Properties predicted by machine learning for materials that may not exist (not calculations):

[ML-r2SCAN+rVV10 with HSE06 band edges] hexagonal Ti2AlN(10-10)/trigonal GeO2(10-11) (remark: this method failed a lab check): n-SBH = 0.26 eV
[ML-r2SCAN+rVV10] amorphous Si22.5Zr6.8Al4.8O65.9 (remark: a learned potential made the glass): formation energy per atom = -3.11 eV per atom